Estimated by a model fitted to DFT

Q: What does ML-r²SCAN+rVV10 give for a film of ZrRu(100) [Pm-3m] on Ba2ZnO3(001) [C2/c] (remark: this method failed a lab check: work of separation)?
A: The ideal work of separation is 1.7 J/m2.

Task: estimate the ML-r²SCAN+rVV10 result for a film of palladium diarsenide (110) [Pa-3] on PdCoO2(01-12) [R-3m].
Answer: ideal work of separation 1.46 J/m2